Estimated by a model fitted to DFT

| compound | symmetry | system | theory | remark | result |
|---|---|---|---|---|---|
| monoclinic O2Zr | - | In–Sc defect pair (In_Zr–Sc_Zr) | ML-predicted hybrid DFT (HSE06) | shallow levels aren't counted | trap level Et − Ev (0/2-) 1.17 eV |
| cubic Sc2O3 | Ia-3 | Ca on Sc's site next to interstitial C | ML-estimated hybrid DFT (HSE06) | shallow levels aren't counted | acceptor ionization energy (0/-) 3.44 eV |
| zincblende InP | F-43m | F–vacancy defect pair (F_P–v_P) | ML-predicted hybrid DFT (HSE06) | shallow levels aren't counted | trap depth Ec − Et (3+/2+) 0.88 eV |
| alpha-quartz GeO2 | P3121 | K on Ge's site next to interstitial Be | estimated hybrid DFT (HSE06) | shallow levels aren't counted | trap depth Ec − Et (2+/+) 5.09 eV |
| zinc-blende SiGe | F-43m | C on Si's site next to Pt on Ge's site, an ordered alloy | estimated hybrid DFT (HSE06) | - | pair binding energy (C_Si⁰ + Pt_Ge⁻ ⇌ (C_Si-Pt_Ge)⁻, positive = bound) 0.43 eV |
| ceria (CeO2) | Fm-3m | Al on Ce's site next to Mn on Ce's site | ML-predicted hybrid DFT (HSE06) | - | pair binding energy (Al_Ce⁻ + Mn_Ce³⁻ ⇌ (Al_Ce-Mn_Ce)⁴⁻, positive = bound) 0.12 eV |
| cubic In2O3 | - | Li–Te defect pair (Li_In–Te_O) | estimated hybrid DFT (HSE06) | - | pair binding energy (Li_In²⁻ + Te_O⁰ ⇌ (Li_In-Te_O)²⁻, positive = bound) 1.09 eV |
| zincblende AsGa | - | Ge–Ta defect pair (Ge_Ga–Ta_Ga) | ML-predicted hybrid DFT (HSE06) | shallow levels aren't counted | trap level Et − Ev (3+/2+) 0.32 eV |